Machine-learning estimates, not calculations

sapphire (Al2O3), Fe_Al-Co_i complex by surrogate HSE06 → binding energy (positive if they attract) (Fe_Al(+1) + Co_i(+2) → Fe_Al–Co_i(+3)) -0.15 eV
4H-SiC, As on C's site next to As on Si's site by ML-HSE06 → binding energy (positive if they attract) (As_C(+1) + As_Si(+1) + 2 e⁻ → As_C–As_Si(0)) 0.47 eV
β-Si3N4, vacancy on the silicon site beside beryllium substituting for silicon by ML-HSE06 → pair binding energy at total charge 0 1.79 eV
α-GaN, niobium at a gallium site next to titanium in place of one gallium atom by surrogate HSE06 → binding energy for Nb_Ga(+1) + Ti_Ga(+1) → Nb_Ga–Ti_Ga(+2) -0.27 eV
beta-Ga2O3 (space group C2/m), first-neighbour pair formed by P substituting for O and the Li-on-Ga substitution by estimated HSE06 → binding energy with pair and constituents neutral 3.64 eV
HfO2 (space group Pca21), Se_O substitutional defect immediately neighbouring Ta at a site normally held by Hf by estimated HSE06 → binding energy (positive if they attract) (between neutral defects) 0.52 eV
bixbyite Y2O3, interstitial Ni beside a Be interstitial by ML-HSE06 → binding energy (attraction positive) for Be_i(-1) + Ni_i(-1) → Be_i–Ni_i(-2) 0.47 eV
silicon, nearest-neighbor pair of a Co_i interstitial and palladium replacing a silicon atom by ML-estimated HSE06 → charge-conserving binding energy for Pd_Si(-1) + Co_i(0) → Pd_Si–Co_i(-1) 1.17 eV
wurtzite AlN, complex of a Mn_Al substitution and a Fe atom at an interstitial site by ML-HSE06 → binding energy (positive if they attract) (Mn_Al(-1) + Fe_i(0) → Mn_Al–Fe_i(-1)) 0.48 eV
zinc-blende GaAs, As_Ga-Nb_Ga complex by ML-HSE06 → complex binding energy with E_F at the valence band's top -0.82 eV
InGaZnO4 (space group P2/m), Mg_In substitution paired with a Si_O substitution, an ordered alloy by ML-estimated HSE06 → energy released by the reaction Mg_In(-1) + Si_O(+2) → Mg_In–Si_O(+1) 1.24 eV
cubic diamond (C), nearest-neighbor pair of an O atom at an interstitial site and a Be atom occupying a C site by surrogate HSE06 → complex binding energy, Be_C(0) + O_i(0) → Be_C–O_i(0) 3.89 eV
cubic BN, Mn at an interstitial site adjacent to the Se_N substitutional defect by ML-HSE06 → binding energy of the complex formed via Se_N(+1) + Mn_i(+2) → Se_N–Mn_i(+3) -1.52 eV
wurtzite ZnO (space group P63mc), substitutional Si on the O site paired with one In atom in place of a host Zn atom at nearest-neighbour distance by estimated HSE06 → fixed-charge binding energy for In_Zn(+1) + Si_O(0) → In_Zn–Si_O(+1) 0.23 eV
zinc-blende CdTe, C substituting for Te next to a C_i interstitial by ML-estimated HSE06 → E_B (neutral) 2.93 eV
cubic BAs (space group F-43m), Si_As-Fe_i pair by surrogate HSE06 → energy released by the reaction Si_As(-1) + Fe_i(+2) → Si_As–Fe_i(+1) 1.46 eV